Surrogate-model predictions

Formula; Method; Remark; Work of separation [J/m^2]
tetragonal TiAl3(101) deposited on orthorhombic Sr2Si(100); ML-estimated r2SCAN+rVV10; this method failed a lab check: work of separation; 1.46
P4/mmm NbIr(110) on P4/mmm MnIr(110); ML-estimated r2SCAN+rVV10; -; 4.91